Estimates from a network trained on simulations for known or invented materials:

formula & space group & system & method & diffusion energy barrier [eV] \\
\hline
Pt2Al3 & P-3m1 & Al migration by the interstitial mechanism, path: the easiest & ML-r²SCAN on a learned potential's paths & 0.68 \\
ordered In0.5Al0.5Sb & #122 & Va_Al migration, ion charge: 3, path: the easiest & ML-r²SCAN on a learned potential's paths & 1.79 \\
As4Te4 & P21/c & Te migration by the vacancy mechanism, charge: 2, path: the easiest & ML-r²SCAN on a learned potential's paths & 0.64 \\
BaCuMn2 & #63 & Va_Ba migration, path: the easiest & ML-r²SCAN on a learned potential's paths & 0.51 \\
Cs4LaAc3S8 & #166 & interstitial Ac (Ac_i) diffusion, ion charge: 1, path: the easiest & ML-r²SCAN+rVV10 on a learned potential's paths & 1.36 \\
Sr7Cd2Ag14Ru2O21 & I41/amd & Ag migration by the vacancy mechanism, charge: 1, path: the easiest & ML-r²SCAN on a learned potential's paths & 0.52 \\
CeHg2 & #191 & interstitial Ce (Ce_i) diffusion, path: the easiest & ML-r²SCAN on a learned potential's paths & 0.65 \\
Rb2Te3 & #36 & Va_Rb migration, ion charge: 3, path: the easiest & ML-r²SCAN on a learned potential's paths & 0.42 \\
MgCoCr4O8 & #119 & Va_Co migration, ion charge: 2, path: the easiest & ML-HSE06 on a learned potential's paths & 1.08 \\
Al15BC8S8 & #15 & Va_B migration, ion charge: 2, path: the easiest & ML-r²SCAN on a learned potential's paths & 2.84 \\
Ra3SmAlSe6 & R-3c & Ra migration by the vacancy mechanism, charge: 2, path: the easiest & ML-HSE06 on a learned potential's paths & 1.10 \\
strontium magnesium molybdate (Sr2MgMoO6) & #176 & Va_O migration, ion charge: -2, path: the easiest & ML-HSE06 on a learned potential's paths & 0.71 \\
La2Be3SiB4O14 & P1 & Be migration by the vacancy mechanism, charge: 2, path: the easiest & ML-r²SCAN on a learned potential's paths & 2.33 \\
Sr2Mg7 & R-3m & Sr migration by the vacancy mechanism, path: the easiest & ML-r²SCAN on a learned potential's paths & 0.72 \\
Sr2Nb2SeO10 & #61 & interstitial Sr (Sr_i) diffusion, ion charge: 2, path: the easiest & ML-r²SCAN on a learned potential's paths & 1.16 \\
hafnium diarsenide (HfAs2) & #191 & interstitial As (As_i) diffusion, path: the easiest & ML-r²SCAN on a learned potential's paths & 0.38 \\
Ca2MnN3 & #47 & Va_N migration, ion charge: -3, path: the easiest & ML-r²SCAN on a learned potential's paths & 1.13 \\
Zr2Ti3AsC2S3 & P4/mmm & Ti migration by the vacancy mechanism, path: the easiest & ML-r²SCAN on a learned potential's paths & 2.40 \\
manganese (Mn) & #229 & Va_Mn migration, path: the easiest & ML-r²SCAN on a learned potential's paths & 0.61 \\
Ca2CrNbO6 & #225 & interstitial Ca (Ca_i) diffusion, ion charge: 2, path: the easiest & ML-HSE06 on a learned potential's paths & 0.90 \\
aluminum monosulfide (AlS) & #58 & Va_S migration, ion charge: -2, path: the easiest & ML-r²SCAN on a learned potential's paths & 1.20 \\
Ba3Ga2O6 & #139 & Va_O migration, ion charge: -2, path: the easiest & ML-r²SCAN on a learned potential's paths & 0.65 \\
Fr2LiSbCl6 & #225 & Va_Sb migration, ion charge: 1, path: the easiest & ML-HSE06 on a learned potential's paths & 1.74 \\
Al6CdGe5Sb8 & #166 & Va_Cd migration, ion charge: 2, path: the easiest & ML-HSE06 on a learned potential's paths & 1.23 \\